Learned estimates of DFT results for materials that may not exist (not simulated directly).

## trigonal ZrTe₂ (0001) grown on tetragonal AlInAs₂ (112) [zincblende (110)]
ML-r2SCAN+rVV10 results
remark: this method failed a lab check
interface separation energy: 0.22 J/m2

## tetragonal W₂B (001) grown on trigonal InSiTe₃ (0001)
ML-r2SCAN+rVV10 results
remark: this method failed a lab check
interface separation energy: 2.31 J/m2

## rhombohedral Ba₂PCl (101̄4) grown on monoclinic Ga₄GeO₈ (201̄)
ML-r2SCAN+rVV10 results
remark: this method failed a lab check
interface separation energy: 0.69 J/m2

## cubic KCl (110) grown on orthorhombic LaScO₃ (100)
ML-r2SCAN+rVV10 results
remark: this method failed a lab check
interface separation energy: 0.68 J/m2